{"compound": "ordered Mg0.2Zn0.8Te", "space_group": "I-4m2, #119", "system": "tellurium interstitial (Te_i)", "method": "ML-HSE06", "remark": "further charges may be stable", "(0/1+) donor level above the valence band [eV]": 0.4}
{"compound": "ordered CdTe0.75Se0.25", "space_group": "R3m, #160", "system": "indium substituting for cadmium (In_Cd)", "method": "ML-HSE06", "remark": "further charges may be stable", "(0/1+) donor level above the valence band [eV]": 1.2}